Crystal & Theory & Remark & Material density [g/cc] \\
\hline
amorphous BaO-ZrO$_{2}$-Al$_{2}$O$_{3}$ (23.8 mol% ZrO$_{2}$ and 8.1 mol% Al$_{2}$O$_{3}$, balance BaO) & ML-r2SCAN+rVV10 & a learned potential made the glass & 5.15 \\
amorphous Al21Ga79 & ML-r2SCAN+rVV10 & a learned potential made the glass & 5.37 \\